Estimates, from a fitted model

# ML-estimated band gap [electron volts]; ML-estimated Debye temperature [kelvin]; ML-estimated static dielectric constant ε(0); ML-estimated heat conductivity [W/mK]; ML-estimated mean atomic volume [Å³]
KBe2BS3F2 = 5.43 356 6.1 2.70 17.56
SmSrAsO = 1.68 291 21 2.68 22.5
La2CuH8 = 1.61 394 19 5.1 10.33
NaLiAl8S13 = 3.81 359 10 2.30 20.5
BaNi2S3 = 0.70 284 16 1.60 20.2
Mo0.98Cr0.02F6 = 4.22 212 5.1 1.59 14.48
Na2Ge2Hg3Se8 = 2.02 151 14 0.51 27.0
Rb2Zn2O3 (Pnma) = 3.30 281 10 1.85 17.23